crystal, method, remark, ideal work of separation [J/m²]
Pm-3m YPd3(100) on R3m InGaZnO4(11-20), ML-r²SCAN+rVV10, this method failed a lab check, 2.27
Pnma lanthanum yttrium oxide (100)/Pmc2_1 ScAlN2(010) [wurtzite (10-10)] stack, ML-r²SCAN+rVV10, this method failed a lab check, 1.88
Fm-3m RbBr(100) on Pm-3m ScAl3(111), ML-r²SCAN+rVV10, this method failed a lab check, 0.38
Fd-3m Pd13Te3(100) on P63/mcm Sc5Ge3(10-10), ML-r²SCAN+rVV10, this method failed a lab check, 3.98
P6_3/mmc magnesium(0001)/C2/m alumina(100) stack, ML-r²SCAN+rVV10, this method failed a lab check, 0.34
F-43m aluminum phosphide (110)/Aea2 Si2CN4(100) stack, ML-r²SCAN+rVV10, this method failed a lab check, 1.20
P21/m Pt6Si5(001) on P63mc GaN(10-10), ML-r²SCAN+rVV10, this method failed a lab check, 2.71
"C2/m arsenic telluride (001)/Fm-3m calcium(110) stack, lattice match 3", ML-r²SCAN+rVV10, this method failed a lab check, 2.49
"P6_3/mmc cobalt(0001)/Fm-3m strontium oxide (100) stack, lattice match 2", ML-r²SCAN+rVV10, this method failed a lab check, 0.96
P4_2/m palladium sulfide (001)/F-43m yttrium platinum antimonide (110) stack, ML-r²SCAN+rVV10, this method failed a lab check, 1.91
"Fm-3m sodium fluoride (100)/I-42d silica(001) stack, lattice match 2", ML-r²SCAN+rVV10, this method failed a lab check, 1.09
F-43m NbFeSb(110) on R-3m CdCN2(01-12), ML-r²SCAN+rVV10, this method failed a lab check, 1.52
Fm-3m neodymium monoselenide (100)/P6_3mc zinc oxide (10-10) stack, ML-r²SCAN+rVV10, this method failed a lab check, 1.50
Pm-3m Ni3Ge(100) on Fm-3m Rh2P(100), ML-r²SCAN+rVV10, this method failed a lab check, 5.05
P2_13 osmium monosilicide (100)/P4_2/mnm zinc fluoride (100) stack, ML-r²SCAN+rVV10, this method failed a lab check, 1.11
Fm-3m BaSe(100) on I-42d CuInSe2(110), ML-r²SCAN+rVV10, this method failed a lab check, 0.46
"Pm-3m SrMg(110)/I4/mcm strontium disulfide (100) stack, lattice match 2", ML-r²SCAN+rVV10, this method failed a lab check, 1.93
Fd-3m LaMg2(111) on I-42d AgInSe2(110), ML-r²SCAN+rVV10, this method failed a lab check, 2.03
P6_3mc cadmium selenide (10-10)/P6_3/mmc Ta2GaC(0001) stack, ML-r²SCAN+rVV10, this method failed a lab check, 2.53
"P4_2/mnm magnesium fluoride (101)/Pbcn calcium metaniobate (010) stack, lattice match 2", ML-r²SCAN+rVV10, this method failed a lab check, 1.33
P6_3/mmc Ti2AlC(0001)/Cmce iron disilicide (110) stack, ML-r²SCAN+rVV10, this method failed a lab check, 4.39
Fddd silver sulfate (111)/P2_1/c hafnium oxide (10-1) stack, ML-r²SCAN+rVV10, this method failed a lab check, 1.40
Pnma TiSi(001) on R-3m NiBr2(0001), ML-r²SCAN+rVV10, this method failed a lab check, 0.57
Cmc2_1 HfGeTe4(010)/R-3m calcium cyanamide (01-12) stack, ML-r²SCAN+rVV10, this method failed a lab check, 0.26